Surrogate-model predictions

Calculations on ZrB12(110) on top of In4Te3(010) with ML-estimated r2SCAN+rVV10 (remark: this method failed a lab check: work of separation) yield a work of interfacial separation of 0.93 J/m^2.

With ML-estimated r2SCAN+rVV10, we obtain for Ba2ZnN2(001) on top of LiRhO2(10-14) a work of interfacial separation of 1.38 J/m^2.

Calculations on MgBe2N2(0001) on top of Mg2Si(111) with ML-estimated r2SCAN+rVV10 yield a work of interfacial separation of 0.55 J/m^2.

Calculations on Cr2AlC(0001) on top of PdCoO2(01-15) with ML-estimated r2SCAN+rVV10 yield a work of interfacial separation of 3.85 J/m^2.

With ML-estimated r2SCAN+rVV10, we obtain for VNi3(112) on top of ScRh3(110) a work of interfacial separation of 4.45 J/m^2.

Calculations on CuGaO2(11-20) on top of CaWO4(112) with ML-estimated r2SCAN+rVV10 yield a work of interfacial separation of 0.98 J/m^2.

Calculations on orthorhombic CaSnO3(001) on top of CaF2(110) with ML-estimated r2SCAN+rVV10 yield a work of interfacial separation of 1.07 J/m^2.

Calculations on Ba3SnO(111) on top of CaCd2P2(0001) with ML-estimated r2SCAN+rVV10 (remark: this method failed a lab check: work of separation) yield a work of interfacial separation of 1.39 J/m^2.

With ML-estimated r2SCAN+rVV10, we obtain for P42/mnm IrO2(110) on P63/mmc Zr2N2S(0001) (remark: this method failed a lab check: work of separation) a work of interfacial separation of 1.55 J/m^2.

Calculations on ScB2(11-20) on top of HgCdTe2(100) [zincblende (110)] with ML-estimated r2SCAN+rVV10 (remark: this method failed a lab check: work of separation) yield a work of interfacial separation of 1.45 J/m^2.

With ML-estimated r2SCAN+rVV10, we obtain for InSbS3(001) on top of KNdTe2(0001) a work of interfacial separation of 0.46 J/m^2.

Calculations on P63/mmc Pt2Si3(0001) on P-3m1 Hf2N2S(0001) with ML-estimated r2SCAN+rVV10 (remark: this method failed a lab check: work of separation) yield a work of interfacial separation of 1.31 J/m^2.

Calculations on TiAl(001) on top of VB(010) with ML-estimated r2SCAN+rVV10 yield a work of interfacial separation of 5.53 J/m^2.

With ML-estimated r2SCAN+rVV10, we obtain for Cd(10-11) on top of SnF3(111) (remark: this method failed a lab check: work of separation) a work of interfacial separation of 0.5 J/m^2.

With ML-estimated r2SCAN+rVV10, we obtain for P6/mmm ThNi2(10-10) on Pa-3 PdAs2(111) a work of interfacial separation of 3.65 J/m^2.

With ML-estimated r2SCAN+rVV10, we obtain for Pt(111) in contact with Li3PO4(110) (remark: this method failed a lab check: a work of adhesion's change between two substrates) a work of separation (WoS) of 0.69 J/m^2.

With ML-estimated r2SCAN+rVV10, we obtain for I-42d AgInS2(101) on I222 Ag2BaSnS4(100) a work of interfacial separation of 0.64 J/m^2.

Calculations on P4/nmm HfSiS(001) on P42/n Zr3Ge(100) with ML-estimated r2SCAN+rVV10 yield a work of interfacial separation of 1.81 J/m^2.

With ML-estimated r2SCAN+rVV10, we obtain for V2C(110) on top of WC(11-20) a work of interfacial separation of 5.13 J/m^2.

Calculations on Re(10-10) on top of Rh(100) with ML-estimated r2SCAN+rVV10 yield a work of interfacial separation of 5.75 J/m^2.

Calculations on hexagonal MoTe2(0001) on top of AlGaN2(010) [wurtzite (10-10)] with ML-estimated r2SCAN+rVV10 yield a work of interfacial separation of 0.5 J/m^2.

With ML-estimated r2SCAN+rVV10, we obtain for Pt(111) in contact with Y2Si2O7(110) (remark: this method failed a lab check: a work of adhesion's change between two substrates) a work of separation (WoS) of 1.15 J/m^2.

Calculations on Mg2SiO4(010) on top of Rb2Se(110) with ML-estimated r2SCAN+rVV10 yield a work of interfacial separation of 0.9 J/m^2.

With ML-estimated r2SCAN+rVV10, we obtain for Y2BiO2(001) on top of NiS(11-20) a work of interfacial separation of 3.04 J/m^2.

Calculations on R-3m Ca2AsI(0001) on P63/mmc BN(0001) with ML-estimated r2SCAN+rVV10 yield a work of interfacial separation of 0.2 J/m^2.

With ML-estimated r2SCAN+rVV10, we obtain for Mo3B2(100) on top of Na(100) a work of interfacial separation of 1.6 J/m^2.

Calculations on Ir(111) in contact with Ti2N(111) with ML-estimated r2SCAN+rVV10 (remark: this method has passed no lab check, and failed one on pairs that react) yield a work of separation (WoS) of 4.51 J/m^2.

With ML-estimated r2SCAN+rVV10, we obtain for Ir(111) on top of FeAl6(111) a work of interfacial separation of 4.96 J/m^2.

With ML-estimated r2SCAN+rVV10, we obtain for Sn(110) on top of WP2(021) a work of interfacial separation of 1.35 J/m^2.

With ML-estimated r2SCAN+rVV10, we obtain for Hf(0001) in contact with RuB2(110) (remark: this method has passed no lab check, and failed one on pairs that react) a work of separation (WoS) of 5.38 J/m^2.

With ML-estimated r2SCAN+rVV10, we obtain for cubic GeTe(100) on top of AgGaS2(101) a work of interfacial separation of 0.57 J/m^2.

With ML-estimated r2SCAN+rVV10, we obtain for Mo5Si3(110) on top of Si2CN4(100) (remark: this method failed a lab check: work of separation) a work of interfacial separation of 2.26 J/m^2.